Estimated by a model fitted to DFT

ML-r²SCAN+rVV10 gives I41md NbAs(101) on Im-3m Cr(100) a separation work of 3.12 J/m².
ML-r²SCAN+rVV10 predicts that Pm-3m VRh3(100) deposited on Pnnm CuSe2(101) has a separation work of 3.96 J/m².
ML-r²SCAN+rVV10 gives Fm-3m Rh2P(111) deposited on I4_1/amd LuVO4(100) (remark: this method failed a lab check: work of separation) a separation work of 0.81 J/m².
ML-r²SCAN+rVV10 gives P4/mmm TiAl(110) deposited on P6_3/mmc MoS2(0001) (remark: this method failed a lab check: work of separation) a separation work of 1.09 J/m².
ML-r²SCAN+rVV10 gives P2_12_12_1 ZnO2H2(010) deposited on R-3c Ga2O3(0001) a separation work of 1.62 J/m².
ML-r²SCAN+rVV10 predicts that I4_1/a CaWO4(101) deposited on Fd-3m ZnRh2O4(111) has a separation work of 1.56 J/m².
ML-r²SCAN+rVV10 predicts that Im-3m Nb(110) on Fm-3m Co2MnAl(100) has a separation work of 4.77 J/m².
ML-r²SCAN+rVV10 gives P4_2/mbc SeO2(100) deposited on I-42d SiO2(101) a separation work of 0.92 J/m².
ML-r²SCAN+rVV10 predicts that R-3m B13C2(0001) on Fm-3m Ag(111) has a separation work of 2.24 J/m².
ML-r²SCAN+rVV10 predicts that R-3 Pd20Te7(11-20) deposited on P6_3/mmc TlInS2(0001) (remark: this method failed a lab check: work of separation) has a separation work of 0.94 J/m².
ML-r²SCAN+rVV10 predicts that P6_3mc MoN(10-10) deposited on Fm-3m PaAs(100) has a separation work of 2.88 J/m².
ML-r²SCAN+rVV10 predicts that Pm-3m CoGa(110) on R-3m LaCuO2(01-12) (remark: this method failed a lab check: work of separation) has a separation work of 1.04 J/m².
ML-r²SCAN+rVV10 predicts that P6_3/mmc BN(0001) deposited on Pnnm CaCl2(010) has a separation work of 0.21 J/m².
ML-r²SCAN+rVV10 predicts that a film of Pt3Sn(111) on ZrC(001) (rock salt structure) (remark: this method has passed no lab check, and failed one on pairs that react) has an ideal work of separation (W_sep) of 2.59 J/m².
ML-r²SCAN+rVV10 predicts that a film of TiN(001) on Si3N4(10−10) (α-silicon nitride structure) (remark: this method failed its lab check) has an ideal work of separation (W_sep) of 1.67 J/m².
ML-r²SCAN+rVV10 predicts that Fm-3m Co2MnSi(110) on Pm-3m Pd3Sn(110) has a separation work of 3.71 J/m².
ML-r²SCAN+rVV10 predicts that Pm-3m NdCd(111) deposited on Fm-3m Ir2P(100) has a separation work of 4.24 J/m².
ML-r²SCAN+rVV10 predicts that Fm-3m ThN(100) deposited on Fm-3m Rb2PtCl6(100) (remark: this method failed a lab check: work of separation) has a separation work of 0.67 J/m².
ML-r²SCAN+rVV10 predicts that Fm-3m Cu(100) deposited on Pnma ThS2(001) (remark: this method failed a lab check: work of separation) has a separation work of 1.53 J/m².
ML-r²SCAN+rVV10 gives Cmcm Zr3AlN(001) deposited on P6_3/mmc K3P(10-10) (remark: this method failed a lab check: work of separation) a separation work of 1.2 J/m².
ML-r²SCAN+rVV10 gives P2_1 Te2O5(001) deposited on C2/c ZnSiO3(100) a separation work of 1.08 J/m².
ML-r²SCAN+rVV10 gives Fm-3m Ir(110) deposited on R-3m LaCuO2(01-12) (remark: this method failed a lab check: work of separation) a separation work of 1.84 J/m².
ML-r²SCAN+rVV10 gives P-3m1 Sc2C(0001) deposited on Pm-3m PrMg(100) a separation work of 1.78 J/m².
ML-r²SCAN+rVV10 predicts that Pnma NiSi(001) deposited on Pnma NiGe(101) has a separation work of 3.17 J/m².
ML-r²SCAN+rVV10 gives Pm-3n W(111) deposited on P-3m1 CaZn2As2(0001) (remark: this method failed a lab check: work of separation) a separation work of 3.21 J/m².
ML-r²SCAN+rVV10 predicts that Pm-3m YMg(100) deposited on Pmn2_1 Cu2MgSiS4(010) (remark: this method failed a lab check: work of separation) has a separation work of 2.59 J/m².
ML-r²SCAN+rVV10 predicts that P2_1/m HfTe3(001) deposited on Im-3m Ta(100) has a separation work of 2.59 J/m².
ML-r²SCAN+rVV10 gives I4/mmm HfH2(112) deposited on Cmcm YSi(111) a separation work of 1.94 J/m².
ML-r²SCAN+rVV10 predicts that P4/ncc Sr3SiO5(110) deposited on Pbcm TlF(100) has a separation work of 0.65 J/m².
ML-r²SCAN+rVV10 predicts that Pbcm TlF(100) deposited on I4/mmm Bi2O2Se(112) has a separation work of 0.34 J/m².
ML-r²SCAN+rVV10 gives a film of Li(110) on BeO(10−10) (wurtzite structure) (remark: this method failed a lab check: a work of adhesion's change between two substrates) an ideal work of separation (W_sep) of 0.65 J/m².
ML-r²SCAN+rVV10 predicts that P-3m1 Ti2O(10-10) deposited on P4_12_12 Ti5Si4(001) has a separation work of 4.42 J/m².